Zn3Bi4 (space group #12) by ML-DFT-r2SCAN → bare plasma frequency ωpl 6.1 eV
TiNiZnSn (space group #12) by ML-DFT-r2SCAN → E_f -0.3 eV/atom
ScRh3Ge2 (space group #164), (10-10) surface by ML-r2SCAN+rVV10 → E_surf 1.6 J/m²
CsTlGa2Cl8 (space group #164) by ML-r2SCAN+rVV10 → mh* 5 m_e
NiCu5Al4 (space group #166), (10-14) surface by ML-DFT (LDA) → work function Φ 4.8 eV
cubic ZrO2(111) covered by ScSb(100) by ML-r2SCAN+rVV10 (remark: this method failed a lab check) → work of separation W_sep 0.8 J/m²
Sr2NiSO6 (space group #14) by ML-DFT-r2SCAN → electron effective mass m* 4 m_e
ZnTc2O8 (zinc pertechnetate) (space group #147) by ML-DFT-r2SCAN → G 14 GPa
NiVO(PO4)2 (space group #62) by ML-DFT-r2SCAN → predicted band gap 0.3 eV
La3Au3Bi4 (space group #220), barium at the gold position by ML-r2SCAN+rVV10 with HSE06 band edges (remark: further charges may be stable) → charge-state transition level (+1/0) referenced to the VBM 0.7 eV
BeSnAs2 (space group #92), (111) surface by ML-DFT-r2SCAN → valence band maximum below the vacuum level 5.1 eV
Ti2Li5Cu (space group #139) by ML-DFT-r2SCAN → bare plasma frequency ωpl 2.9 eV